Machine-learning estimates, not calculations

We ran ML-r2SCAN+rVV10 on cubic Ir(100) deposited on 3R-CuCrO₂(01-12) (remark: this method failed a lab check: work of separation) and found that its work of separation is 2.19 J/m².

When cubic NiAl(110) deposited on tetragonal CoPt(101) is calculated with ML-r2SCAN+rVV10, the work of separation is 3.94 J/m².

We ran ML-r2SCAN+rVV10 on Pm-3m CuAu3(100) on Fm-3m HoS(100) and found that its work of separation is 2.04 J/m².

We ran ML-r2SCAN+rVV10 on body-centered cubic Nb(100) deposited on cubic ScB₁₂(100) and found that its work of separation is 5.14 J/m².

When cubic ZnTe(110) deposited on cubic Xe(110) is calculated with ML-r2SCAN+rVV10, the work of separation is 0.19 J/m².

We ran ML-r2SCAN+rVV10 on rhombohedral NaYS₂(0001) deposited on tetragonal PdSe(100) and found that its work of separation is 0.52 J/m².

We ran ML-r2SCAN+rVV10 on F-43m SiC(110) on I-42d ZnSnSb2(110) and found that its work of separation is 1.54 J/m².

We ran ML-r2SCAN+rVV10 on hexagonal Hf₃Al₃C₅(0001) deposited on orthorhombic OsP₂(010) (remark: this method failed a lab check: work of separation) and found that its work of separation is 2.76 J/m².

When FeSi-type PdGa(100) deposited on zinc-blende BN(100) is calculated with ML-r2SCAN+rVV10 (remark: this method failed a lab check: work of separation), the work of separation is 2.38 J/m².

When Bi(0001) in contact with rhombohedral trifluoride-structured AlF₃(11−20) is calculated with ML-r2SCAN+rVV10 (remark: this method failed a lab check: a work of adhesion's change between two substrates), the work of separation is 0.21 J/m².

We ran ML-r2SCAN+rVV10 on cubic YP(100) deposited on tetragonal MgSiAs₂(110) (remark: this method failed a lab check: work of separation) and found that its work of separation is 0.93 J/m².

When R3c BaB2O4(11-20) on C2/m AlNbO4(001) is calculated with ML-r2SCAN+rVV10, the work of separation is 0.69 J/m².